1. TlZn(SO4)Cl (P21/c), (010) surface, from the bulk band edges: ML-HSE06 ionization potential 8.0 eV
2. In0.5Ga0.5Sb/AlAs0.25Sb0.75 on GaSb(001): ML-HSE06 with spin–orbit coupling (remark: this method failed a lab check) electron barrier from the first layer into the second 0.4 eV
3. C$_{10}$H$_{12}$I$_2$O$_5$ (P2$_1$): ML-r2SCAN+rVV10 hole mass 6 m_e
4. non-crystalline As$_{61}$Ge$_5$Se$_{28}$S$_6$: ML-HSE06 (remark: a learned potential made the glass) estimated gap without tail states 1.9 eV
5. AlRhTc (Cmmm): ML-r²SCAN shear modulus 119 GPa
6. CsAgSe$_2$ (010) (P2$_1$/c): ML-r²SCAN surface energy 0.2 J/m²
7. BaCa2HgSe4 (Cmcm): ML-r2SCAN+rVV10 mean electron mass 0.3 electron masses
8. Ni2Si on 3C-SiC(001): ML-r²SCAN interface energy 1.9 J/m²
9. YRh$_2$/BP(001) contact: ML-r²SCAN interface energy 0.7 J/m²
10. Rb$_8$Zn$_{11}$GeS$_{16}$ (111) (C2), from the bulk band edges: ML-HSE06 ionization potential 4.6 eV
11. monolayer WSi2N4 on Ca2N: ML-r2SCAN+rVV10 unrelaxed work of separation 0.8 J/m²
12. La$_3$Ga$_2$Sn$_4$ (C2/m): ML-r²SCAN bulk modulus 57 GPa